Learned estimates of DFT results for known or invented materials

Compound & Space group & Theory & Remark & Highest Γ-point phonon frequency [cm⁻¹] \\
\hline
tetragonal Sn$_{2}$TiPd$_{4}$Sb$_{4}$ & I-42m & ML-r²SCAN & without LO-TO splitting & 236 \\
triclinic CaCr$_{4}$W$_{3}$C$_{2}$O$_{15}$ & P1 & ML-r2SCAN+U & without LO-TO splitting & 1224 \\
orthorhombic Mg$_{2}$Zn$_{3}$HgTeSe$_{5}$ & Cmm2 & ML-r2SCANh & without LO-TO splitting & 300 \\
rhombohedral AlO(OLi) & R3m & ML-r²SCAN & without LO-TO splitting & 788 \\
tetragonal Si$_{7}$Se$_{12}$S$_{2}$ & I-4 & ML-r²SCAN & without LO-TO splitting & 554 \\
cubic LaZnBi & F-43m & ML-r2SCAN+rVV10 & without LO-TO splitting & 132 \\
orthorhombic Y$_{2}$OSe$_{2}$ & Pnma & ML-r²SCAN & without LO-TO splitting & 530 \\
Ag2PO4 & I4/mmm & ML-r²SCAN & without LO-TO splitting & 1009 \\
MgAs2 & Pna21 & ML-r2SCAN+rVV10 & without LO-TO splitting & 309 \\
orthorhombic Ba$_{3}$Ca$_{3}$Hf$_{4}$Ti$_{2}$O$_{18}$ & Imm2 & ML-r²SCAN & without LO-TO splitting & 819 \\
tetragonal ordered Mg$_{0.5}$Hg$_{0.5}$SiP$_{2}$ & I-4 & ML-r2SCANh & without LO-TO splitting & 487 \\
triclinic K$_{2}$RbScTe$_{3}$ & P-1 & ML-r²SCAN & without LO-TO splitting & 255 \\
monoclinic Ba$_{2}$HgBiP & P2$_{1}$/m & ML-r²SCAN & without LO-TO splitting & 315 \\
NdSbO4 & C2/c & ML-r²SCAN & without LO-TO splitting & 732 \\
monoclinic La$_{3}$Bi$_{5}$S$_{12}$ & P2$_{1}$/m & ML-HSE06 & without LO-TO splitting & 321 \\
AlSb & F-43m & ML-r²SCAN & without LO-TO splitting & 314 \\
cubic GeSeTe & P2$_{1}$3 & ML-r2SCAN+U & without LO-TO splitting & 246 \\
orthorhombic KMnF$_{4}$ & Fmmm & ML-r2SCAN+U & without LO-TO splitting & 616 \\
tetragonal BaMgSi$_{2}$P$_{4}$ & I-4 & ML-r²SCAN & without LO-TO splitting & 487 \\
monoclinic SrW$_{3}$O$_{10}$ & P2$_{1}$/c & ML-r2SCANh & without LO-TO splitting & 1027 \\
CaCdBi2Te2S3 & P21/c & ML-r²SCAN & without LO-TO splitting & 272 \\
tetragonal ordered K$_{2}$Se$_{0.8}$S$_{0.2}$ & I4/m & ML-r²SCAN & without LO-TO splitting & 175 \\
monoclinic In$_{4}$Al$_{2}$O$_{9}$ & P2$_{1}$/c & ML-r2SCAN0 & without LO-TO splitting & 851 \\
cubic TlInO$_{3}$ & Fd-3m & ML-r2SCANh & without LO-TO splitting & 595 \\
triclinic Sr$_{2}$LaScO$_{5}$ & P1 & ML-PBEsol & without LO-TO splitting & 624 \\
tetragonal Zr$_{3}$Ni$_{4}$Sb$_{2}$As$_{2}$ & I-42m & ML-r²SCAN & without LO-TO splitting & 261 \\
tetragonal Cd$_{4}$BeTe$_{5}$ & I-4 & ML-HSEsol & without LO-TO splitting & 427 \\
orthorhombic TaCoP & Pnma & ML-r²SCAN & without LO-TO splitting & 420 \\
Na2PdO3 & C2/m & ML-r²SCAN & without LO-TO splitting & 554 \\
Ca3Ta2O8 & C2/c & ML-r²SCAN & without LO-TO splitting & 812 \\
tetragonal LiZn$_{5}$N$_{4}$ & P-42m & ML-r²SCAN & without LO-TO splitting & 644 \\
tetragonal Pb$_{2}$Fe$_{2}$OSe$_{2}$F$_{2}$ & I4/mmm & ML-r²SCAN & without LO-TO splitting & 402 \\